All results below come from a machine-learned surrogate that estimates what the named method would give; none is a calculation or measurement. Some random noise has been added.

Within ML-estimated HSE06, the binding energy (separated minus paired, all defects neutral) for the first-neighbour pair formed by P occupying one O site and a single Sb atom replacing O in rutile TiO2 comes to about 0.8 eV.
For the defect binding energy (pair and separate parts all uncharged, positive means bound) of La occupying one Zn site and one As atom in place of a host Se atom side by side in zinc-blende ZnSe, ML-estimated HSE06 yields 2.2 eV.
The neutral-state binding energy that ML-estimated HSE06 assigns to a single Fe interstitial and an interstitial Pt atom on neighbouring sites in β-Si3N4 is 1.5 eV.
Modelling the Te_O substitutional defect and Ti at an interstitial site on neighbouring sites in bixbyite Sc2O3 with ML-estimated HSE06, one finds that the pairing energy (isolated neutral defects minus neutral pair, positive if bound) is about 0.4 eV.
For a system consisting of a pair of adjacent defects in 4H-SiC comprising As occupying one Si site and a single Si vacancy, the ML-estimated HSE06 neutral-state binding energy is about 2.9 eV.
Our ML-estimated HSE06 estimate of the pair dissociation energy (energy needed to split the neutral pair into isolated neutral defects) for the Hf interstitial directly beside the B interstitial in α-quartz SiO2 is 2.3 eV.
The predicted neutral binding energy (referenced to the two isolated neutral defects, positive if pairing is favoured) for Ru substituting for La and the Ni_i defect in adjacent positions in the hexagonal La2O3 lattice, using ML-estimated HSE06, is 2.27 eV.
Q: What is the ML-estimated HSE06 pair dissociation energy (energy needed to split the neutral pair into isolated neutral defects) for a defect pair in SiO2 (P3221) with C at a site normally held by Si next to the Zr interstitial? A: 4.2 eV.
Question: For interstitial Al in the first coordination shell of H at an interstitial site in MgO (Fm-3m), what is the neutral-pair binding energy (positive when the pair is more stable than its separate neutral parts) in ML-estimated HSE06? Answer: about 3.35 eV.
Going by ML-estimated HSE06, the neutral-pair binding energy (positive when the pair is more stable than its separate neutral parts) for the first-neighbour pair formed by a single Ta interstitial and Cd occupying one Ga site in In0.5Ga0.5As, with In and Ga in alternate (001) planes (the real alloy is mostly random) should be about 1.43 eV.
